# Learned estimates of DFT results for possibly hypothetical materials

formula  space group  system  method  remark  result
CrNb4S8  P63/mmc  neutral Nb vacancy, Nb-rich  ML-r2SCAN  -  E_form 5.25 eV
interface between nickel(001) and fluorite-type cadmium fluoride (111)  -  -  ML-r2SCAN+rVV10 with HSE06 band edges  -  barrier height Φ_Bn 0.48 eV
interface between La3Nb and a-Al2O3, with 7 interfacial O atoms per nm²  -  -  ML-r2SCAN  a learned potential made the glass  rigid work of separation 2.71 J m⁻²
amorphous Ge–Ti–Sc–O (27 at.% Ge, 4.4 at.% Ti, 2.4 at.% Sc and 66.3 at.% O)  -  -  ML-r2SCAN  a learned potential made the glass  per-atom formation energy -2.30 eV/atom
Yb3SiO  Pnma  -  ML-PBEsol  -  modulus of rigidity (G) 47.3 GPa
Ba2AcSbO6  Fm-3m, no. 225  -  ML-r2SCAN  -  effective mass (holes) 2.29 m_e
Dy4RhCd  F-43m, no. 216  -  ML-r2SCAN  -  Drude plasma energy ħΩ_p 1.52 eV
SrMnIn4  Pmma  In and Mn on each other's sites, charge: 0  ML-r2SCAN  -  swap energy ΔE_swap for two nearby atoms 0.74 eV
In(SO4)(OH)  C2/c, no. 15  -  ML-r2SCAN  -  electron band mass 0.50 m_e
Sr9Cu2Zn4O14  C2/m, no. 12  Cl dopant on an O site (Cl_{O})  ML-r2SCAN with HSE06 band edges  further charges may be stable  (0/-) charge transition level above the VBM 3.22 eV
CuWO3  C2/m  -  ML-r2SCAN  -  electron band mass 2.8 m_e
Sc2Ga(010)  Pnma, no. 62  -  ML-r2SCAN+rVV10  -  vacuum work function 3.77 eV
RbNa6Ga7Ge2Pt2O22  C2/c, no. 15  -  ML-r2SCAN  -  effective mass (holes) 6.0 m_e
largely disordered HfPt on amorphous Al2O3  -  -  ML-r2SCAN  a learned potential made the glass  rigid work of separation 3.83 J m⁻²
ML lead iodide in contact with hafnium ditelluride  -  -  ML-r2SCAN+rVV10  -  unrelaxed W_sep 0.20 J m⁻²
MoRuSi(100)  Pnma, no. 62  -  ML-r2SCAN  -  vacuum work function 4.20 eV
Rb3SnPSe7  P-1  -  ML-r2SCAN+rVV10  -  estimated band-gap energy 1.80 eV
Rb2PbI4  I4/mmm  -  ML-GW (G₀W₀@r2SCAN)  -  estimated band-gap energy 3.16 eV
double-layer SnSeS  -  -  ML-r2SCAN+rVV10  this method failed a lab check  W_sep 0.250 J m⁻²
Ca2Cu3TaO6(10-1)  C2/m, no. 12  from the bulk band edges  ML-HSE06  -  VBM depth below vacuum 5.09 eV
Ni3SnO  R-3m, no. 166  -  ML-HSE06  -  formation energy per atom -0.45 eV/atom
HfO2  Pca21  Fe on Hf's site  ML-HSE06  further charges may be stable  (+/0) charge transition level above the VBM 0.59 eV
ScF3  R-3c  (11-23) surface  ML-r2SCAN  -  VBM depth below vacuum 9.64 eV
LiLaPdSn(311)  F-43m, no. 216  -  ML-r2SCAN  -  VBM depth below vacuum 3.00 eV
monolayer SnO on Rh(110)  -  -  ML-r2SCAN+rVV10  -  unrelaxed W_sep 2.83 J m⁻²
interface between Cu3Au(111) and X2 oxyorthosilicate-type yttrium orthosilicate (001)  -  -  ML-r2SCAN+rVV10 with HSE06 band edges  -  barrier height Φ_Bn 3.54 eV
Na0.5Ag0.5NbO3/Sr0.5Ca0.5HfO3 on SrTiO3(001)  -  -  an ML model of a dielectric-dependent hybrid with spin–orbit coupling  this method failed a lab check  conduction band discontinuity ΔE_c (positive if higher in Sr0.5Ca0.5HfO3) 2.90 eV
Ag2MgGeO4  I-4, no. 82  Al dopant on a Ge site (Al_{Ge})  ML-r2SCAN with HSE06 band edges  further charges may be stable  (0/-) charge transition level above the VBM 1.19 eV
Ti12Zn7NiO32  P21/c, no. 14  -  ML-r2SCAN  -  electron band mass 3.3 m_e
amorphous Ge38Ga14Te48  -  -  ML-r2SCAN+D3  a learned potential made the glass  estimated bandgap without tail states 1.08 eV
NbO(SbO4)  P21/c, no. 14  absolute temperature 300 K  ML-r2SCAN+rVV10  -  isotopically pure lattice thermal conductivity 9.8 W/(m·K)
Sr4Cu2O7  P21/c, no. 14  Cl dopant on an O site (Cl_{O})  ML-r2SCAN with HSE06 band edges  further charges may be stable  (+/0) charge transition level above the VBM 1.32 eV